formula	symmetry	functional	result
Ti4CN4	I4/m	ML-r²SCAN	elastic modulus (E) 401 GPa
SrInSn4	C2/m	ML-r²SCAN	unscreened plasma energy of the conduction electrons 4.58 eV